In place of calculations or measurements, all entries below give a machine-learned model's estimate of what the named method would yield. Some random noise has been added.

The stepwise interstitial binding energy that ML-estimated HSE06 assigns to a single H interstitial trapped by the C4V complex in Si (remark: all defects neutral) is about 3.52 eV.
Note on anatase TiO2 with a single Se atom replacing O sitting right next to a single O vacancy: pair stabilization energy (energy saved by combining two neutral defects into a neutral complex) with ML-estimated HSE06 is 0.5 eV.
For the O monovacancy and the Pd_Hf substitutional defect on neighbouring sites in HfO2 (P21/c), ML-estimated HSE06 gives the neutral complex binding energy as 5.0 eV.
Within ML-estimated r2SCAN, the relaxed work of separation (cost per unit area of detaching the film, with the impurity on the more favourable face) for Sn(100) in contact with MoB(110) (α-MoB structure) across an interface containing O impurities at 2.7e14 cm⁻² (remark: not checked against measurements) comes to 0.93 J/m².
For a pair of adjacent defects in rutile GeO2 comprising the Cr-on-Ge substitution and Cd at a site normally held by Ge, we find the ML-estimated HSE06 binding energy (energy released when two neutral defects form a neutral pair) to be 1.82 eV.
